Machine-learning estimates, not calculations

surrogate r²SCAN+rVV10 gives Sc3InN(100) (Pm-3m) deposited on Nb2AlC(10-10) (P63/mmc) a work per unit area to separate the interface into two free surfaces of 2.21 J m⁻².